Machine-learning estimates, not calculations

film of FeAl3Si2(001) on CuAu(101) by ML-predicted r²SCAN+rVV10 => ideal work of separation (W_sep) 2.86 J m⁻²
film of NiSb(10-11) on GaP(110) by ML-predicted r²SCAN+rVV10 (remark: this method failed a lab check: work of separation) => ideal work of separation (W_sep) 1.52 J m⁻²
film of Co2Si(100) on Cu(110) by ML-predicted r²SCAN+rVV10 => ideal work of separation (W_sep) 4.23 J m⁻²
film of VTc(100) on LiZnN(100) by ML-predicted r²SCAN+rVV10 (remark: this method failed a lab check: work of separation) => ideal work of separation (W_sep) 3.67 J m⁻²